Estimates for ideal, clean interfaces

Formula & Method & Work of interfacial separation [J/m²] \\
\hline
WC-type ZrTe (11-20) grown on orthorhombic CuTe (001) & ML-estimated r2SCAN+rVV10 & 0.94 \\